Rough figures, taken from calculations and perturbed at random

When Ag migration by the interstitial mechanism in BN (P63/mmc) (hexagonal, charge 0, unpaired electrons: 1) is calculated with approximate r²SCAN, the barrier to migration along the (0 0 1) plane is 0.16 eV.